{"compound": "W₃GaMn₃", "space_group": "Cmcm", "system": "neutral gallium vacancy (V_{Ga}), under gallium-rich conditions", "method": "ML-r2SCAN meta-GGA", "formation enthalpy [eV]": 2.18}
{"compound": "InGa₂Ir₃O₉(0001)", "space_group": "R3̄", "system": "from the bulk band edges", "method": "ML-r2SCAN meta-GGA", "ionisation energy [eV]": 5.02}